Estimates for ideal, clean interfaces

ML-r²SCAN+rVV10 gives cubic K2PtCl6 (110) covered by tetragonal MnF2 (110) an interfacial work of separation of 0.35 J/m2.
ML-r²SCAN+rVV10 predicts that cubic AuZn (110) covered by orthorhombic PdSi (101) has an interfacial work of separation of 2.27 J/m2.
ML-r²SCAN+rVV10 predicts that cubic FeSi (110) covered by monoclinic BaBiO3 (010) has an interfacial work of separation of 2.75 J/m2.
ML-r²SCAN+rVV10 gives P63/mmc Ti3Al(10-10) on R3m ZrCl2(0001) (remark: this method failed a lab check: work of separation) an interfacial work of separation of 0.45 J/m2.
ML-r²SCAN+rVV10 gives hexagonal K3P (10-10) covered by cubic PrB6 (111) (remark: this method failed a lab check: work of separation) an interfacial work of separation of 0.72 J/m2.
ML-r²SCAN+rVV10 predicts that β-KBiS2 (10-14) covered by trigonal SiTe2 (0001) (remark: this method failed a lab check: work of separation) has an interfacial work of separation of 0.32 J/m2.
ML-r²SCAN+rVV10 gives P63/mmc Os(10-10) on P63/mmc Hf(10-10) an interfacial work of separation of 5.88 J/m2.
ML-r²SCAN+rVV10 predicts that B1 NaI (100) covered by B27-TiB (001) (remark: this method failed a lab check: work of separation) has an interfacial work of separation of 0.82 J/m2.
ML-r²SCAN+rVV10 gives P4/mbm Mo3B2(100) on Fm-3m TiC(100) an interfacial work of separation of 4.33 J/m2.
ML-r²SCAN+rVV10 gives orthorhombic AlTaO4 (010) covered by cubic RhSi (110) (remark: this method failed a lab check: work of separation) an interfacial work of separation of 1.12 J/m2.
ML-r²SCAN+rVV10 predicts that SiO2 (001) (P4_12_12) covered by hexagonal Pt2B (0001) (remark: this method failed a lab check: work of separation) has an interfacial work of separation of 1.64 J/m2.
ML-r²SCAN+rVV10 gives rhombohedral BaSiF6 (10-10) covered by cubic Ta3Al2C (100) (remark: this method failed a lab check: work of separation) an interfacial work of separation of 0.8 J/m2.
ML-r²SCAN+rVV10 gives β-Mg2Si (111) covered by fluorite ThO2 (111) an interfacial work of separation of 0.64 J/m2.
ML-r²SCAN+rVV10 gives hexagonal LaSeF (10-12) covered by orthorhombic BaMgF4 (010) an interfacial work of separation of 1.1 J/m2.
ML-r²SCAN+rVV10 gives α-Cr2O3 (01-12) covered by L12 ScRh3 (111) (remark: this method failed a lab check: work of separation) an interfacial work of separation of 2.37 J/m2.
ML-r²SCAN+rVV10 predicts that rutile RuO2 (100) covered by cubic Cu3Au (111) has an interfacial work of separation of 1.65 J/m2.
ML-r²SCAN+rVV10 gives tetragonal K2PdCl4 (100) covered by trigonal Co2AlSi2 (0001) (remark: this method failed a lab check: work of separation) an interfacial work of separation of 0.28 J/m2.
ML-r²SCAN+rVV10 predicts that hexagonal TiSe (10-10) covered by face-centered cubic Ni (100) has an interfacial work of separation of 3.12 J/m2.
ML-r²SCAN+rVV10 gives α-Pt2Si (100) covered by fcc Cu (100) an interfacial work of separation of 3.13 J/m2.
ML-r²SCAN+rVV10 gives Cu (001)/TaB (101) (remark: this method has passed no lab check, and failed one on pairs that react) an interfacial work of separation of 3.65 J/m2.
ML-r²SCAN+rVV10 gives Na (110)/MgAl2O4 (001) (remark: this method failed a lab check: a work of adhesion's change between two substrates) an interfacial work of separation of 0.41 J/m2.
ML-r²SCAN+rVV10 gives cubic LaSb (100) covered by L12 NbIr3 (110) an interfacial work of separation of 3.02 J/m2.
ML-r²SCAN+rVV10 predicts that Re (0001)/NbB (010) (remark: this method has passed no lab check, and failed one on pairs that react) has an interfacial work of separation of 4.85 J/m2.
ML-r²SCAN+rVV10 predicts that rhombohedral Bi (0001) covered by tetragonal Ni3P (110) has an interfacial work of separation of 0.96 J/m2.
ML-r²SCAN+rVV10 predicts that tetragonal SnO2 (110) covered by rhombohedral InF3 (11-20) has an interfacial work of separation of 1.59 J/m2.
ML-r²SCAN+rVV10 gives P63/mcm Zr5Al3C(0001) on P6/mmm YCu5(0001) an interfacial work of separation of 3.38 J/m2.
ML-r²SCAN+rVV10 predicts that cubic ZnGa2O4 (100) covered by cubic FeRh (100) (remark: this method failed a lab check: work of separation) has an interfacial work of separation of 3.33 J/m2.
ML-r²SCAN+rVV10 predicts that tetragonal BaSe3 (001) covered by cubic LaRu2 (100) (remark: this method failed a lab check: work of separation) has an interfacial work of separation of 2.7 J/m2.
ML-r²SCAN+rVV10 predicts that hexagonal C (0001) covered by hexagonal Hf (0001) has an interfacial work of separation of 1.42 J/m2.
ML-r²SCAN+rVV10 gives Pnnm CrB4(001) on Fm-3m Li3Sb(111) (remark: this method failed a lab check: work of separation) an interfacial work of separation of 1.65 J/m2.
ML-r²SCAN+rVV10 gives tetragonal TaAs (001) covered by orthorhombic ZrGe2 (010) an interfacial work of separation of 4.39 J/m2.
ML-r²SCAN+rVV10 predicts that B2 YAg (111) covered by trigonal Ti2O (0001) has an interfacial work of separation of 3.01 J/m2.